Rough figures, taken from calculations and perturbed at random.

Next is C2/m Al2O3 (100) grown on P-4m2 HgCdTe2 (001) [zincblende (100)], where approximate r2SCAN+rVV10 with HSE06 band edges puts the conduction band offset Ec(Al2O3) − Ec(HgCdTe2) at about 3.22 eV.
With exchange and correlation described by approximate r2SCAN+rVV10 with HSE06 band edges, the conduction band offset Ec(MoS2) − Ec(CdTe) for P63/mmc MoS2 (0001) grown on F-43m CdTe (111)B is -0.2 eV.
The approximate r2SCAN+rVV10 with HSE06 band edges prediction for the conduction band offset Ec(CdS) − Ec(K3OI) of P63mc CdS(11-20) on Pm-3m K3OI(110) is -1.94 eV.
The approximate r2SCAN+rVV10 with HSE06 band edges data give the conduction band offset Ec(HfPdSn) − Ec(La2SiO5) for F-43m HfPdSn (100) grown on P21/c La2SiO5 (010) as -1.86 eV.
The approximate r2SCAN+rVV10 with HSE06 band edges conduction band offset Ec(Ag2O) − Ec(SrHBr) for Pn-3m Ag2O(100) on P4/nmm SrHBr(001) is -2.5 eV.
